Estimates, from a fitted model

Columns: ML-estimated shear modulus G [gigapascals]; ML-estimated Debye temperature [K]; ML-estimated energy of formation [eV/atom]
Nb₂Si₂S: 92, 470, -0.8
Cr₄Ba₃O₉: 60, 420, -2.7
ClF: 4.94, 170, -0.50
Ag₀.₇Cd₀.₃: 27.1, 220, -0.04
Al₀.₉₂Pt₃.₀₈: 89, 280, -0.71
GaP₀.₉N₀.₁: 56, 440, -0.49
NiLiF₃: 45.2, 520, -2.6
K₄SO₄Te: 13.2, 240, -1.7
Cd₂N₆: 15.5, 240, 0.53
AlFe₂Mg₂ [Cmmm]: 43.0, 410, -0.09
Ti₂F [Fd3̄m]: 62, 480, -1.6
Cr₂LuRbO₈: 18.5, 260, -2.3
GdZr₀.₁Ni₄.₉: 70, 370, -0.30
MgTiAs₂Ni₂: 58, 360, -0.67